Machine-learning estimates, not calculations

ordered Hf₀.₅Zr₀.₅O₂ (Pc, no. 7), pair made of antimony on the zirconium site and beryllium in an interstitial position, ordered alloy structure by ML-HSE06 hybrid DFT -> complex binding energy for (Sb(Zr)–Beᵢ)⁻ formed from Sb(Zr)⁻ + Beᵢ⁰ (> 0 is attractive) 0.65 eV
zirconium silicate (ZrSiO₄) (I4₁/amd, no. 141), pair made of arsenic on the oxygen site and barium on the silicon site by ML-HSE06 hybrid DFT -> complex binding energy for (As(O)–Ba(Si))³⁺ formed from As(O)³⁺ + Ba(Si)⁰ (> 0 is attractive) 4.94 eV
ZnO (P63mc), Ge migration by the vacancy mechanism, wurtzite, on Zn's site, paired with a vacancy of Zn, charge -2 by estimated r2SCAN meta-GGA -> migration barrier 1.37 eV
IGZO (InGaZnO₄) (P2/m, no. 10), pair made of magnesium on the zinc site and tantalum on the indium site, ordered alloy structure by ML-predicted HSE06 hybrid DFT -> complex binding energy for EF at the VBM (> 0 is attractive) 0.06 eV
monoclinic hafnia, pair made of titanium on the hafnium site and cobalt in an interstitial position by ML-HSE06 hybrid DFT -> complex binding energy for (Ti(Hf)–Coᵢ)⁻ formed from Ti(Hf)⁻ + Coᵢ⁰ (> 0 is attractive) 0.48 eV
monoclinic ZrO2 (P21/c), Mo on Zr's site next to W on Zr's site by ML-predicted HSE06 hybrid DFT -> complex binding energy for (Mo(Zr)–W(Zr))⁴⁺ formed from Mo(Zr)²⁺ + W(Zr)²⁺ (> 0 is attractive) -0.44 eV
rutile titanium dioxide (P4₂/mnm, no. 136), pair made of gallium on the titanium site and hafnium on the titanium site by surrogate HSE06 hybrid DFT -> complex binding energy for (Ga(Ti)–Hf(Ti))⁺ formed from Ga(Ti)⁺ + Hf(Ti)⁰ (> 0 is attractive) 0.04 eV
2H-WS2 (P63/mmc), Al on W's site next to Ta on W's site by estimated HSE06 hybrid DFT (remark: shallow levels aren't counted) -> trap level Et − Ev (-/2-) 0.35 eV